A fitted model's guesses for known or invented materials (not simulated directly):

* amorphous MgO-La₂O₃ (29 mol% La₂O₃, balance MgO): ML-r2SCAN+rVV10 (remark: a learned potential made the glass) Young's modulus 94 GPa
* Zr10Ti6Mo9C25 (P63/mmc): ML-r²SCAN formation energy -0.73 eV/atom
* amorphous In41Te51S8: ML-r2SCAN+rVV10 (remark: a learned potential made the glass) formation energy -0.35 eV/atom
* Tl₃Tm₅ (#193): ML-GGA-PBEsol shear modulus 30.5 GPa
* Mg₃Zn₂Y₂ (#20): ML-r²SCAN predicted band gap 0.00 eV
* amorphous Al₀.₈₆Ta₀.₁₄OxNy (N/(N+O) = 0.81): ML-r²SCAN (remark: a learned potential made the glass) static dielectric constant 12.2
* SrSnO₃/YScO₃ heterojunction, coherently strained to (001)-oriented BaSn₀.₅Ge₀.₅O₃: an ML model of a dielectric-dependent hybrid + SOC (remark: this method failed a lab check) hole barrier from the first layer into the second -0.81 eV
* a-Al₂O₃ with a largely disordered RhHf metal gate: ML-r²SCAN (remark: a learned potential made the glass; this method failed a lab check) effective work function 3.77 eV
* Ga₅O₈(010) (#36), from the bulk band edges: ML-r²SCAN ionization energy 7.86 eV
* Ra2In2SnTe7 (P4mm): ML-r2SCAN+rVV10 formation energy -0.90 eV/atom
* Mg₄LaGe₄B₇O₂₄ (#31): ML-r2SCAN+U and HSE06 electronic permittivity 3.07
* Hf4P3 (I-43d), (100) surface: ML-r²SCAN surface energy 1.52 J/m2